Estimates, from a fitted model

Columns: ML-estimated band gap E_g [electron volts]; ML-estimated thermal conductivity k [W/(m K)]; ML-estimated melting point [kelvin]; ML-estimated highest phonon frequency [wavenumbers]; ML-estimated shear modulus μ [GPa]
BiCoO2Cl0.9Br0.1 (Cmcm), 2.5 1.59 1200 630 26.7
Gd0.9Er0.1Cl3, 5.5 1.26 930 270 16.1
nickel iron aluminum oxide NiFe1.52Al0.48O4, 2.1 7.4 1800 710 74
K0.95Rb0.05BaB5O9, 4.1 2.74 1100 1500 23.5
Er2SeS2, 2.7 3.39 1900 290 32.9
lithium mercury oxide Li2HgO2, 3.3 4.37 1100 740 23.6
KGdSiS4, 3.7 1.29 1400 540 15.8
EuHgSnSe0.04S3.96, 2.1 0.85 1100 350 18.0
cadmium indium gallium telluride CdIn0.04Ga1.96Te4 (Fd-3m), 1.5 1.60 1000 220 17.8
BaLuB3Sb2O12, 4.2 2.46 1600 1300 52
dysprosium strontium nickel oxide Dy2SrNiO5 (Immm), 2.5 2.51 2300 760 76
La3Mo(ClO2)3, 3.4 1.65 1600 800 38.9
Cs0.6Li0.4NbWO6, 3.4 1.49 1500 1100 47.7
yttrium ytterbium niobium oxide Y0.74Yb0.26NbO4, 4.5 3.02 2100 840 67
Rb4Zr3PbBr4F14, 4.7 0.76 920 570 12.7
strontium gadolinium arsenide Sr2.78Gd1.22As3, 0.9 1.45 1900 200 30.9